Neural-network predictions.

We ran ML-HSE06 on CaZn2BeO4 [#121] and found that its below-bandgap Fresnel reflectance is 0.090.
When LaB3O6 [#15] is calculated with ML-HSE06, the below-bandgap Fresnel reflectance is 0.074.